Neural-network predictions for real and hypothetical materials:

Calculations on the interface of LaScO3 with BaSn0.5Ge0.5O3, pseudomorphic on KTaO3(001) with an ML model of a dielectric-dependent hybrid+SOC (remark: this method failed a lab check) yield a hole barrier from the first layer into the second of 0.2 eV.
Calculations on β-Al0.25In0.5Ga1.25O3/β-Al1.5In0.25Ga0.25O3 on β-Al0.5In0.25Ga1.25O3(001) with an ML model of a dielectric-dependent hybrid+SOC (remark: this method failed a lab check) yield a hole barrier from the first layer into the second of 0.5 eV.
With an ML model of a dielectric-dependent hybrid+SOC, we obtain for the interface of β-Al0.75In0.25GaO3 with β-Al1.25In0.25Ga0.5O3, pseudomorphic on β-Al0.25Ga1.75O3(−201) (remark: this method failed a lab check) a hole barrier from the first layer into the second of 0.2 eV.
With an ML model of a dielectric-dependent hybrid+SOC, we obtain for the interface of Ba0.5Sr0.5Sn0.5Ge0.5O3 with SrHf0.25Sn0.75O3, pseudomorphic on SrTiO3(001) (remark: this method failed a lab check) a hole barrier from the first layer into the second of 0.4 eV.
With an ML model of a dielectric-dependent hybrid+SOC, we obtain for the interface of β-Al1.5Ga0.5O3 with β-Al0.75Ga1.25O3, pseudomorphic on β-Al0.5Ga1.5O3(010) (remark: this method failed a lab check) a hole barrier from the first layer into the second of -0.2 eV.
Calculations on the interface of BiInO3 with PbTiO3, pseudomorphic on SrTiO3(001) with an ML model of a dielectric-dependent hybrid+SOC (remark: this method failed a lab check) yield a hole barrier from the first layer into the second of -0.3 eV.
Calculations on the interface of Ca0.5Pb0.5TiO3 with LaScO3, pseudomorphic on LaScO3(001) with an ML model of a dielectric-dependent hybrid+SOC (remark: this method failed a lab check) yield a hole barrier from the first layer into the second of 1.2 eV.
With an ML model of a dielectric-dependent hybrid+SOC, we obtain for the interface of β-Al1.25Ga0.75O3 with β-Al0.5Ga1.5O3, pseudomorphic on β-Al0.25In0.25Ga1.5O3(−201) (remark: this method failed a lab check) a hole barrier from the first layer into the second of -0.2 eV.
Calculations on SrSnO3/LaScO3 on SrHf0.25Ti0.75O3(001) with an ML model of a dielectric-dependent hybrid+SOC (remark: this method failed a lab check) yield a hole barrier from the first layer into the second of -0.8 eV.
With an ML model of a dielectric-dependent hybrid+SOC, we obtain for KNbO3/BaSnO3 on BiGa0.75In0.25O3(001) (remark: this method failed a lab check) a hole barrier from the first layer into the second of 0.5 eV.
Calculations on the interface of β-AlGaO3 with β-Al0.75Ga1.25O3, pseudomorphic on β-Al0.5In0.25Ga1.25O3(−201) with an ML model of a dielectric-dependent hybrid+SOC (remark: this method failed a lab check) yield a hole barrier from the first layer into the second of -0.1 eV.
Calculations on the interface of BaZr0.25Ge0.75O3 with K0.5Ag0.5Ta0.25Sb0.75O3, pseudomorphic on NaTa0.25Nb0.75O3(001) with an ML model of a dielectric-dependent hybrid+SOC (remark: this method failed a lab check) yield a hole barrier from the first layer into the second of -0.1 eV.
Calculations on β-Ga2O3/β-Al1.5In0.5O3 on β-Al1.5Ga0.5O3(−201) with an ML model of a dielectric-dependent hybrid+SOC (remark: this method failed a lab check) yield a hole barrier from the first layer into the second of 0.0 eV.
With an ML model of a dielectric-dependent hybrid+SOC, we obtain for the interface of SrSnO3 with SrHf0.25Sn0.75O3, pseudomorphic on PbTiO3(001) (remark: this method failed a lab check) a hole barrier from the first layer into the second of 0.0 eV.
Calculations on the interface of β-AlIn0.5Ga0.5O3 with β-Al1.25In0.25Ga0.5O3, pseudomorphic on β-Al1.25Ga0.75O3(−201) with an ML model of a dielectric-dependent hybrid+SOC (remark: this method failed a lab check) yield a hole barrier from the first layer into the second of 0.4 eV.
With an ML model of a dielectric-dependent hybrid+SOC, we obtain for KNbO3/KTa0.5Nb0.5O3 on NdScO3(001) (remark: this method failed a lab check) a hole barrier from the first layer into the second of 0.1 eV.